Machine-learning estimates, not calculations

We ran ML-predicted r²SCAN+rVV10 on cubic BaSnO3(100) with a tetragonal AlInAs2(100) [zincblende (110)] overlayer and found that its work of separation is 1.69 J/m².

We ran ML-predicted r²SCAN+rVV10 on P63/mmc Ta2GaC(0001) on F-43m BP(111)B (remark: this method failed a lab check: work of separation) and found that its work of separation is 3.83 J/m².

We ran ML-predicted r²SCAN+rVV10 on trigonal CdAs2O6(10-10) with a rhombohedral B(01-12) overlayer and found that its work of separation is 5.11 J/m².

When P-6m2 TaN(10-10) on I4/mmm NbPd3(001) is calculated with ML-predicted r²SCAN+rVV10, the work of separation is 3.2 J/m².

When P63/mmc Zr(0001) on Pm-3m TmIn3(111) is calculated with ML-predicted r²SCAN+rVV10, the work of separation is 2.86 J/m².

When orthorhombic SrNbO3(010) with a fcc Pt(110) overlayer is calculated with ML-predicted r²SCAN+rVV10, the work of separation is 3.06 J/m².

When I4/mcm W2B(211) on Fm-3m GeTe(100) is calculated with ML-predicted r²SCAN+rVV10 (remark: this method failed a lab check: work of separation), the work of separation is 2.62 J/m².

We ran ML-predicted r²SCAN+rVV10 on the Pb(001)/4H-structured SiC(11−20) interface (remark: this method failed its lab check) and found that its work of separation is 1.31 J/m².